According to ML-HSE06 with spin–orbit coupling, an indium phosphide/In0.5Ga0.5As0.375P0.625 heterostructure on a (001) GaP0.375Sb0.625 substrate (remark: this method failed a lab check) has a valence-band edge of InP above that of In0.5Ga0.5As0.375P0.625 of -0.27 eV. According to ML-r²SCAN+rVV10, the (10-1) As2OTe2 surface (P-1, No. 2) has an ionization potential (IP) of 4.97 eV. According to ML-r2SCAN meta-GGA, the copper disulfide/4H-SiC (0001) interface has a γ_int of 0.83 J m⁻². According to ML-r2SCAN meta-GGA, InZr3N (R-3m, No. 166) has a rigidity modulus of 62 GPa. According to ML-HSE06 hybrid DFT, the (102) In2Zn3N4 surface (I-4, No. 82) (from the bulk band edges) has an ionization potential (IP) of 5.52 eV. At the ML-r2SCAN meta-GGA level, Rh9Ni9Ce (I4/mmm, No. 139) shows a ΔHf of -0.06 eV/atom. According to ML-r²SCAN+rVV10, the (11-22) AuLiTe surface (P6_3/mmc, No. 194) has a surface energy of 0.37 J m⁻². At the ML-r²SCAN with HSE06's shift level, Al19.1La7.8B6.6Si5.4O61.1 glass (remark: a learned potential made the glass; this method failed a lab check) shows a predicted Tauc optical gap of 6.45 eV. At the ML-r²SCAN+rVV10 with HSE06 band edges level, a cubic TbMg (110)/tetragonal magnesium germanium arsenide (110) Schottky contact (remark: this method failed a lab check; 4f levels left out) shows an electron injection barrier of 0.45 eV. At the ML-HSE06 hybrid DFT level, In2MnTeO8 (Cmmm, No. 65) shows a predicted energy band gap of 2.58 eV. At the ML-r²SCAN, quasi-harmonic to first order level, Hf3C2O (Immm, No. 71) shows a r2SCAN-calculated average linear thermal expansivity at T = 300 K of 6.3 ×10⁻⁶ K⁻¹. At the ML-r²SCAN with HSE06 band edges level, a substitutional lithium impurity at the calcium site (Li_Ca) in CaSr2O3 (P-3m1, No. 164) (in the growth that favours it most) (remark: further charges may be stable) shows a formation energy for EF in the middle of the band gap of 0.25 eV. According to ML-HSE06 with spin–orbit coupling, a GaAs1−xPx (x = 0.0625)/Al0.1875Ga0.8125As0.0625P0.9375 heterostructure on a (001) GaAs substrate (remark: this method failed a lab check) has a valence-band edge of GaAs0.9375P0.0625 above that of Al0.1875Ga0.8125As0.0625P0.9375 of 0.35 eV. At the ML-r2SCAN meta-GGA level, BiYbCa2O6 (R-3, No. 148) (remark: without LO-TO splitting) shows a top zone-centre optical mode of 652 cm^-1. At the ML-RPBE level, the (111) surface of FePd7 (Fm-3m) shows an E_ads(H) from RPBE of -0.40 eV. According to ML-HSE06 hybrid DFT, Sc2FeV3O12 (P-1) has a predicted energy band gap of 3.53 eV. According to ML-r²SCAN+rVV10, Mg11.4Zn11Sn9.8Ge8.6O59.2 glass (remark: a learned potential made the glass) has a Young modulus of 107 GPa. According to ML-r2SCAN meta-GGA, AlGaAg2Y4 (R-3m, No. 166) has a Drude plasma energy ħΩ_p of 3.07 eV. According to ML-r²SCAN with HSE06's shift, germanium-silicon-tellurium glass (19 at.% Ge, 39 at.% Si and 42 at.% Te) (remark: a learned potential made the glass; this method failed a lab check) has a predicted Tauc optical gap of 0.79 eV. At the ML-r2SCAN meta-GGA level, Ag3Pd4Ge (I4/mmm, No. 139) shows a predicted energy band gap of 0.00 eV. According to ML-r²SCAN and r²SCAN+rVV10, Au2Se (R3m, No. 160) has a high-frequency relative permittivity of 8.7. At the ML-r2SCAN meta-GGA level, a dilute Pd impurity in Cu (Fm-3m, No. 225) shows a solution energy relative to the elemental solute of -0.33 eV. At the ML-r2SCAN meta-GGA level, InNi5La (P6_3/mmc, No. 194) shows a bulk modulus B0 of 132 GPa. According to ML-r2SCAN meta-GGA, Si21.1Sc10.4Ta3.1O65.5 glass (remark: a learned potential made the glass) has a ΔE_form of -3.12 eV/atom.